Estimated by a model fitted to DFT

| Crystal | Symmetry | System | Theory | Remark | Result |
|---|---|---|---|---|---|
| sinoite (Si₂N₂O) | - | F-Ge pair (Fᵢ–Ge_Si) | ML-estimated HSE | shallow levels aren't counted | transition level ε(-1/-3) measured down from the CBM 0.86 eV |
| bixbyite In₂O₃ | Ia3̄, no. 206 | C-Al pair (Cᵢ–Al_In) | ML-predicted HSE | - | E_bind ((Al_In-Cᵢ)[+2] from Al_In[0] + Cᵢ[+2], isolated defects minus complex) 0.93 eV |
| rutile SnO₂ | - | H-Cr pair (Hᵢ–Crᵢ) | ML-predicted HSE | - | E_bind (Fermi energy at mid-gap, isolated defects minus complex) -0.57 eV |
| argutite (GeO₂) | - | Be-P pair (Beᵢ–P_Ge) | estimated HSE | - | E_bind ((P_Ge-Beᵢ)[+1] from P_Ge[-1] + Beᵢ[+2], isolated defects minus complex) 2.32 eV |
| zinc-blende ZnS | F-43m | Be on Zn's site next to interstitial Cr | ML-estimated HSE | - | E_bind ((Be_Zn-Crᵢ)[+2] from Be_Zn[0] + Crᵢ[+2], isolated defects minus complex) 0.42 eV |
| alpha-quartz SiO2 | P3221 | Li on Si's site next to N on O's site | ML-predicted HSE | shallow levels aren't counted | transition level ε(0/-1) measured down from the CBM 4.64 eV |
| zinc-blende GaP | F-43m | Fe on Ga's site next to N on P's site | estimated HSE | shallow levels aren't counted | transition level ε(0/-1) measured down from the CBM 1.53 eV |
| AlN | - | P-Ca pair (P_N–Ca_Al) | ML-predicted HSE | - | E_bind ((Ca_Al-P_N)[-1] from Ca_Al[-1] + P_N[0], isolated defects minus complex) -0.34 eV |
| monoclinic HfO₂ | - | Nᵢ diffusion, singly negative | ML-HSE | - | migration barrier 2.1 eV |
| ZnO | - | O-In pair (O_Zn–In_Zn) | ML-HSE | - | E_bind ((In_Zn-O_Zn)[+3] from In_Zn[+1] + O_Zn[+2], isolated defects minus complex) -0.63 eV |
| β-Si₃N₄ | P6₃/m, no. 176 | H-Ca pair (Hᵢ–Ca_Si) | ML-estimated HSE | shallow levels aren't counted | transition level ε(+1/0) measured from the VBM 0.65 eV |
| monoclinic ZrO₂ | P2₁/c, no. 14 | P-Ge pair (P_Zr–Ge_Zr) | estimated HSE | shallow levels aren't counted | transition level ε(+2/+1) measured from the VBM 0.61 eV |
| Ni | - | Br–vacancy pair moving on the Ni sublattice | estimated r²SCAN | - | migration barrier 1.23 eV |
| 4H-SiC | P63mc | La on Si's site next to interstitial C | ML-estimated HSE | shallow levels aren't counted | transition level ε(+3/+2) measured down from the CBM 2.87 eV |
| GaN | - | F-C pair (F_N–C_Ga) | ML-HSE | shallow levels aren't counted | transition level ε(+1/0) measured from the VBM 3.17 eV |
| zinc-blende BAs | - | K–vacancy pair moving on the B sublattice, singly positive | ML-predicted r²SCAN | - | migration barrier 3.45 eV |
| 2H-WSe₂ | P6₃/mmc, no. 194 | Nb-Na pair (Nb_W–Na_W) | ML-estimated HSE | shallow levels aren't counted | transition level ε(0/-1) measured from the VBM 0.43 eV |
| InP | - | Mnᵢ diffusion, triply positive | ML-estimated r²SCAN | - | migration barrier 1.13 eV |
| θ-Al2O3 | C2/m | N on O's site next to Ni on Al's site | estimated HSE | shallow levels aren't counted | transition level ε(+2/+1) measured from the VBM 1.23 eV |
| InGaZnO₄ | P2/m, no. 10 | Ti-Si pair (Ti_Zn–Si_Zn), alloy with ordered site occupancy | surrogate HSE | - | E_bind ((Si_Zn-Ti_Zn)[+4] from Si_Zn[+2] + Ti_Zn[+2], isolated defects minus complex) -1.02 eV |
| HfZrO4 | Pc | Na on Zr's site next to P on Hf's site, an ordered alloy | ML-predicted HSE | - | E_bind ((Na_Zr-P_Hf)[-6] from Na_Zr[-3] + P_Hf[-3], isolated defects minus complex) -0.73 eV |
| fluorite-type CaF₂ | - | Geᵢ diffusion, doubly positive | estimated r²SCAN | - | migration barrier 1.79 eV |
| Ge | - | Li-Ga pair (Li_Ge–Ga_Ge) | ML-predicted HSE | shallow levels aren't counted | transition level ε(0/-1) measured from the VBM 0.06 eV |
| TiN | - | In–vacancy pair moving on the N sublattice | ML-estimated r²SCAN | - | migration barrier 3.87 eV |
| beta-Ga₂O₃ | - | Sc-Mg pair (Sc_Ga–Mg_Ga) | ML-HSE | - | E_bind (Fermi energy at mid-gap, isolated defects minus complex) 0.04 eV |
| ZnSe | - | H-Zr pair (Hᵢ–Zr_Zn) | ML-predicted HSE | - | E_bind ((Zr_Zn-Hᵢ)[+3] from Zr_Zn[+2] + Hᵢ[+1], isolated defects minus complex) -0.63 eV |
| alpha-SnO | P4/nmm, no. 129 | C-Na pair (Cᵢ–Na_Sn) | ML-estimated HSE | - | E_bind ((Na_Sn-Cᵢ)[+1] from Na_Sn[-1] + Cᵢ[+2], isolated defects minus complex) 1.06 eV |
| AlAs | - | Niᵢ diffusion, singly positive | ML-estimated r²SCAN | - | migration barrier 0.32 eV |
| antiferrodistortive SrTiO₃ | - | Li-Hf pair (Li_Ti–Hf_Sr) | surrogate HSE | - | E_bind ((Hf_Sr-Li_Ti)[-2] from Hf_Sr[+1] + Li_Ti[-3], isolated defects minus complex) 0.25 eV |
| zircon-type ZrSiO₄ | - | Sc-Ge pair (Sc_Zr–Ge_Zr) | estimated HSE | shallow levels aren't counted | transition level ε(0/-1) measured from the VBM 0.75 eV |
| CuAu-I ordered In₀.₅Ga₀.₅As | P4̄m2, no. 115 | N-Ga pair (Nᵢ–Ga_In), alloy with ordered site occupancy | ML-estimated HSE | - | E_bind (Fermi energy at the conduction band edge, isolated defects minus complex) 0.4 eV |
| zinc-blende SiGe | F-43m | Ga on Si's site next to O on Si's site, an ordered alloy | ML-estimated HSE | shallow levels aren't counted | transition level ε(+1/0) measured from the VBM 0.46 eV |